Estimates from a network trained on simulations for known or invented materials:

[ML-r²SCAN] MnMg3B2 (space group P6/mmm), (21-31) surface: surface energy per unit area = 1.13 J/m²
[ML-r²SCAN+rVV10 with HSE06 band edges] L12 NbRh3(110) on an orthorhombic BaB2Se6(001) substrate (remark: this method failed a lab check): Schottky barrier height for electrons = 1.41 eV